Ca2CrF8 (P-1)
functional: ML-r2SCAN+U
band gap pressure coefficient: -4 meV/GPa